Values estimated by a neural network (not calculations).

Calculations on Ca3Ta3CN8 (space group R-3m, No. 166) with ML-r2SCAN yield a reflectance (550 nm) of 25.8 %.

Calculations on HfPd6Zn5 (space group Cmmm, No. 65) with ML-r2SCAN yield a reflectance (550 nm) of 53.6 %.

Calculations on Li2Al9Si4Ge3 (space group I-43m) with ML-r2SCAN yield a reflectance (550 nm) of 49.7 %.

With ML-r2SCAN, we obtain for Pt4CuZn5 (space group P4/mmm, No. 123) a reflectance (550 nm) of 58.9 %.

Calculations on La2BiSe (space group R-3m, No. 166) with ML-r2SCAN+rVV10 yield a reflectance (550 nm) of 32.9 %.

Calculations on AuAg2Al2 (space group I4/mmm, No. 139) with ML-r2SCAN yield a reflectance (550 nm) of 68.2 %.

Calculations on K3CuSbAs2 (space group C2/m, No. 12) with ML-r2SCAN yield a reflectance (550 nm) of 28.4 %.

With ML-r2SCAN, we obtain for CaFe2Co3 (space group P6/mmm, No. 191) a reflectance (550 nm) of 56.9 %.

Calculations on Cu2HgCoO2S2 (space group Fmm2) with ML-r2SCAN+rVV10 yield a reflectance (550 nm) of 24.5 %.

With ML-r2SCAN, we obtain for AgBiTe5PtRh (space group P-62m, No. 189) a reflectance (550 nm) of 55.0 %.

With ML-r2SCAN, we obtain for Y8RhIn3 (space group P63mc) a reflectance (550 nm) of 49.8 %.

Calculations on In6Ga (space group R-3) with ML-r2SCAN yield a reflectance (550 nm) of 87.5 %.

Calculations on ScTiPt2 (space group Cmcm, No. 63) with ML-r2SCAN yield a reflectance (550 nm) of 49.9 %.

With ML-r2SCAN, we obtain for Sr2Ag3Zn5 (space group Ibam, No. 72) a reflectance (550 nm) of 77.3 %.

With ML-r2SCAN, we obtain for Ag4ZnAl2 (space group Immm, No. 71) a reflectance (550 nm) of 70.8 %.

Calculations on LaPd3In9 (space group C2/m) with ML-r2SCAN yield a reflectance (550 nm) of 67.9 %.

With ML-r2SCAN, we obtain for Cr2MoAs6 (space group P31m, No. 157) a reflectance (550 nm) of 50.4 %.

Calculations on ZrHfB2 (space group Amm2, No. 38) with ML-r2SCAN yield a reflectance (550 nm) of 44.1 %.

Calculations on ScSb (space group Cmcm, No. 63) with ML-r2SCAN yield a reflectance (550 nm) of 45.7 %.

With ML-r2SCAN, we obtain for Sc2CrRu2AuAl2 (space group P-4m2, No. 115) a reflectance (550 nm) of 48.5 %.

With ML-r2SCAN, we obtain for YMgNiIr (space group P42/mnm) a reflectance (550 nm) of 59.7 %.

With ML-r2SCAN, we obtain for NiAsSb (space group P213, No. 198) a reflectance (550 nm) of 62.8 %.

With ML-r2SCAN, we obtain for Sc3Cu3Ga8 (space group Immm) a reflectance (550 nm) of 58.3 %.

With ML-r2SCAN, we obtain for Hf15Sc7Te8S (space group P2, No. 3) a reflectance (550 nm) of 48.4 %.

Calculations on Mg2Pd3As (space group R-3m, No. 166) with ML-r2SCAN yield a reflectance (550 nm) of 60.5 %.

Calculations on Sr7La8Zn7Fe3Au7 (space group F-43m) with ML-r2SCAN yield a reflectance (550 nm) of 56.9 %.

With ML-r2SCAN, we obtain for La3Zn2Al7 (space group R-3m, No. 166) a reflectance (550 nm) of 64.0 %.

Calculations on Ir2HfIn (space group P21/c, No. 14) with ML-r2SCAN yield a reflectance (550 nm) of 49.9 %.

Calculations on ZrRu2 (space group Fd-3m, No. 227) with ML-r2SCAN yield a reflectance (550 nm) of 68.6 %.

With ML-r2SCAN, we obtain for Sc3Nb15V16RhAu5 (space group Pm-3m, No. 221) a reflectance (550 nm) of 59.8 %.

Calculations on Al4CoRhSi2 (space group P-4m2, No. 115) with ML-r2SCAN yield a reflectance (550 nm) of 48.3 %.

Calculations on LiTi3Fe2Sn2C24 (space group I4/mmm, No. 139) with ML-r2SCAN yield a reflectance (550 nm) of 29.0 %.